ML estimates for real and hypothetical materials (not first-principles results).

SrPdF4 (P42/mmc) by ML-r2SCAN+rVV10 => E_f -2.83 eV atom⁻¹
KCuTe2 (P4/nmm) by ML-vdW-DF-cx => E_f -0.45 eV atom⁻¹